a-SiYOxNy (Si:Y = 52:48, O:N = 71:29) | an ML model of a learned potential | mass density (ρ): 4.04 g cm⁻³
amorphous Si73Sr22Ti5 oxynitride with 40% N | an ML model of a learned potential | mass density (ρ): 3.16 g cm⁻³
a-Ga0.04Ge0.28Sb0.68 | an ML model of a learned potential | mass density (ρ): 5.58 g cm⁻³
a-SiLaTiOxNy (Si:La:Ti = 84:10:6, O:N = 71:29) | an ML model of a learned potential | mass density (ρ): 3.02 g cm⁻³